Surrogate-model predictions

compound	symmetry	case	theory	remark	result
bixbyite In2O3	-	Mo_{i} diffusion, doubly positive	estimated r2SCAN	-	migration barrier 1.65 eV
monoclinic ZnGaInO4	#10	V_{O}–Y_{Zn} pair, ordered arrangement of the alloy atoms	ML-predicted HSE06	-	binding energy of the complex for neutral pair from neutral constituents (isolated defects minus complex) -0.01 eV
ZnS	F-43m	Li migration by the interstitial mechanism, zinc-blende, charge +1	ML-estimated r2SCAN	-	migration barrier 0.57 eV
Si-I	-	Na_{i}–Bi_{Si} pair	ML-predicted HSE06	shallow levels aren't counted	ε(2+/+) − E_v 0.78 eV
SiC	P63mc	Mn migration by the interstitial mechanism, 4H, charge +2	ML-estimated r2SCAN	-	migration barrier 2.91 eV
cubic diamond (C)	-	Si_{C}–N_{C} pair	ML-HSE06	shallow levels aren't counted	ε(0/-) − E_v 4.3 eV
β-Ga2O3	C2/m	interstitial C next to interstitial Ga	estimated HSE06	-	binding energy of the complex for neutral pair from neutral constituents (isolated defects minus complex) 1.23 eV
h-BN	-	Li_{i}–W_{B} pair	ML-estimated HSE06	shallow levels aren't counted	ε(4+/3+) − E_v 0.09 eV
2H-WS2	-	V_{W}–Cl_{S} pair	ML-estimated HSE06	shallow levels aren't counted	ε(-/2-) − E_v 0.95 eV
monoclinic ZrO2	-	Co_{i}–Nb_{Zr} pair	surrogate HSE06	shallow levels aren't counted	E_c − ε(3+/2+) 2.8 eV
zircon-type HfSiO4	-	Mo_{i} diffusion, net charge 0	ML-estimated HSE06	-	migration barrier 0.97 eV
orthorhombic HfO2	#29	La_{Hf}–F_{O} pair	ML-HSE06	-	binding energy of the complex for F_{O}^{+} + La_{Hf}^{+} → (F_{O}-La_{Hf})^{2+} (isolated defects minus complex) 0.09 eV
zircon-type ZrSiO4	-	Cu_{i} diffusion, net charge 0	ML-estimated HSE06	-	migration barrier 0.16 eV
bulk 2H-MoS2	-	He_{i} diffusion, doubly positive	ML-estimated r2SCAN	-	migration barrier 0.9 eV
wurtzite GaN	#186	Ta_{Ga}–S_{N} pair	ML-HSE06	-	binding energy of the complex for S_{N}^{+} + Ta_{Ga}^{+} → (S_{N}-Ta_{Ga})^{2+} (isolated defects minus complex) -0.5 eV
alpha-quartz GeO2	-	Zr_{Ge}–Hf_{Ge} pair	ML-predicted HSE06	-	binding energy of the complex for Hf_{Ge}^{0} + Zr_{Ge}^{0} → (Hf_{Ge}-Zr_{Ge})^{0} (isolated defects minus complex) 0.01 eV
zinc-blende InP	F-43m	Cl on P's site next to Si on In's site	ML-HSE06	shallow levels aren't counted	ε(3+/+) − E_v 0.6 eV
wurtzite AlN	-	Na_{i}–Ge_{Al} pair	ML-predicted HSE06	-	binding energy of the complex for neutral pair from neutral constituents (isolated defects minus complex) 2.42 eV
α-quartz SiO2	-	S_{i} diffusion, singly positive	ML-predicted r2SCAN	-	migration barrier 0.71 eV
wurtzite ZnO	P63mc	interstitial Cr next to interstitial Ni	estimated HSE06	shallow levels aren't counted	ε(+/0) − E_v 2.38 eV
alpha-Al2O3	-	Y_{Al}–P_{Al} pair	estimated HSE06	-	binding energy of the complex for neutral pair from neutral constituents (isolated defects minus complex) 0.47 eV
zinc-blende GaAs	-	Cl_{i}–Te_{As} pair	surrogate HSE06	-	binding energy of the complex for neutral pair from neutral constituents (isolated defects minus complex) 1.14 eV
HfZrO4	Pc	B on Zr's site next to K on Hf's site, an ordered alloy	surrogate HSE06	-	binding energy of the complex for neutral pair from neutral constituents (isolated defects minus complex) 2.24 eV
bixbyite Sc2O3	-	B_{i} diffusion, singly positive	estimated r2SCAN	-	migration barrier 1.84 eV
zinc-blende AlAs	-	C_{i} diffusion, singly negative	estimated r2SCAN	-	migration barrier 1.03 eV
fluorite CeO2	-	N_{i}–B_{Ce} pair	surrogate HSE06	-	binding energy of the complex for B_{Ce}^{+} + N_{i}^{3+} → (B_{Ce}-N_{i})^{4+} (isolated defects minus complex) 2.93 eV
anatase (TiO2)	-	Li_{i}–Re_{Ti} pair	ML-predicted HSE06	shallow levels aren't counted	ε(3+/2+) − E_v 2.93 eV
MgO	Fm-3m	C migration by the vacancy mechanism, rock-salt, on O's site, paired with a vacancy of O, charge +2	estimated r2SCAN	-	migration barrier 2.85 eV
Y2O3	Ia-3	Cu migration by the interstitial mechanism, bixbyite, charge 0	estimated r2SCAN	-	migration barrier 0.8 eV
Si3N4	P63/m	Lu migration by the interstitial mechanism, β-phase, charge +1	ML-predicted r2SCAN	-	migration barrier 0.43 eV
A-type La2O3	-	V_{O}–Na_{La} pair	ML-estimated HSE06	-	binding energy of the complex for Na_{La}^{2-} + V_{O}^{0} → (Na_{La}-V_{O})^{2-} (isolated defects minus complex) -0.02 eV
fcc Au	-	Au-vacancy-assisted migration of Au-site Cd	ML-predicted r2SCAN	-	migration barrier 0.94 eV